Surrogate-model predictions

{"formula": "Zn(0001) in contact with In2O3(110) (bixbyite structure)", "xc": "surrogate r2SCAN+rVV10", "remark": "this method failed a lab check: a work of adhesion's change between two substrates", "work of separation [J/m2]": 1.24}
{"formula": "Cmcm CsCuO(100) on I-42m Zr3GeO8(001)", "xc": "surrogate r2SCAN+rVV10", "work of separation [J/m2]": 0.95}
{"formula": "Fd-3m MgAl2O4(100) on Pm-3m ScF3(100)", "xc": "surrogate r2SCAN+rVV10", "work of separation [J/m2]": 2.74}
{"formula": "orthorhombic PtSi(100) on a hexagonal AuSn(10-11) substrate", "xc": "surrogate r2SCAN+rVV10", "work of separation [J/m2]": 2}